Estimates, from a fitted model

# ML-estimated Debye θ [K]; ML-estimated highest Raman-active frequency [cm⁻¹]
MoSb₂ | 301 263
TiFeSb | 347 277
YIn3S4 | 230 307
Cs₀.₉₁₂Mg₀.₀₃₈Ni₁.₈₆Te₂ | 135 249
YbRbNi₄ | 227 276
NbCo₂B₂ | 611 716
BaRb2Cr2O8 (R-3m) | 271 932
ZrTaNbFeMo | 303 274